YRhO3 (C2/m) / ML-HSE06 / estimated VBM–CBM gap: 2.94 eV
Ga8La3 (R-3m) / ML-r2SCAN / bulk modulus K: 71 GPa
C10H18AgN3O6 (P-1) / ML-r²SCAN+rVV10 / estimated VBM–CBM gap: 3.26 eV
monolayer BiOBr on Td-WTe2 / ML-r²SCAN+rVV10 with HSE06 band edges (remark: this method failed a lab check) / barrier height ΦBn: -0.16 eV
FrP2IO8 (C2/m), (10-1) surface / an ML model of the study of adsorption in HSE06 (starting from r²SCAN+rVV10's structures) / CO adsorption energy (HSE06): -0.40 eV
VHfFeMgO6(01-12) slab (R3), from the bulk band edges / ML-HSE06 / ionization energy: 5.46 eV
Sr12Sb3Rh7O14 (P21) / ML-r2SCAN / estimated VBM–CBM gap: 0.00 eV
a-FeZrBP (atomic ratio Fe:Zr:B:P = 23:17:30:30) / ML-r2SCAN (remark: a learned potential made the glass; the modulus is about 15% above a fully relaxed glass's) / Young's modulus E: 163 GPa
Cr4CdZnO8 (Cm) / ML-r²SCAN+U / bulk modulus K: 183 GPa
palladium dioxide (Pbca), single Pd ↔ O site swap, charge: 0 / ML-r²SCAN+rVV10 / energy required to interchange two atoms on nearby lattice sites: 5.32 eV
magnesium germanium phosphide(001) slab (I-42d) / ML-r2SCAN / surface energy: 0.96 J/m²
a-Al–La–Ti–O (29.4 at.% Al, 5.9 at.% La, 3.9 at.% Ti and 60.8 at.% O) / ML-r²SCAN+rVV10 (remark: a learned potential made the glass) / density: 3.88 g/cm^3
Co5ZnSb (P4/mmm) / ML-r2SCAN / bare plasma frequency ωpl: 4.72 eV
P63/mmc Re(0001) on P-3m1 BaZn2As2(0001) / ML-r²SCAN+rVV10 with HSE06 band edges (remark: this method failed a lab check) / barrier height ΦBn: 0.17 eV
Sn2Mg6Sr3Si3 (P63/m) / ML-HSE06 / estimated VBM–CBM gap: 0.30 eV
Hf14S5(100) slab (Pnma) / ML-r2SCAN / surface energy: 1.67 J/m²
Na8Ba8O19(001) slab (Cm) / ML-r2SCAN / surface energy: 0.49 J/m²
antifluorite potassium telluride(111) slab, from the bulk band edges / ML-r²SCAN+rVV10 / ionization energy: 3.71 eV
Au(001) coating on MoN-terminated MoN(11−20) / ML-r²SCAN+rVV10 (remark: this method failed a lab check) / ideal work of separation: 2.51 J/m²
Pca21 Bi2MoO6(120) on Fm-3m SrPo(100) / ML-r²SCAN+rVV10 with HSE06 band edges / valence band offset ΔEv (positive if lower in SrPo): -2.95 eV
MgAl2O4 (Cmcm), Be on Al's site, in the growth that favours it most / ML-r²SCAN with HSE06 band edges (remark: further charges may be stable) / ΔHf (EF = E_VBM + Eg/2): 0.97 eV
Zr7N9 (C2/m) / ML-r2SCAN / bulk modulus K: 205 GPa
Bi2TiO5 (Cmc21), Bi and Ti on each other's sites, charge: 0 / ML-r2SCAN / energy required to interchange two atoms on nearby lattice sites: 1.71 eV
Tl2SiHg2S7 (I-42m) / ML-r²SCAN+rVV10 / isotope-pure κph at T = 300 K, averaged over directions (BTE, r2SCAN): 0.36 W/m-K